Machine-learning estimates, not calculations

| formula | method | work of separation [J/m^2] |
|---|---|---|
| orthorhombic Ta3N5(110) deposited on orthorhombic InPO4(011) | ML-predicted r2SCAN+rVV10 | 1.5 |
| CsCl-type ThTe(110) deposited on cubic CoSi2(110) | ML-predicted r2SCAN+rVV10 | 2.8 |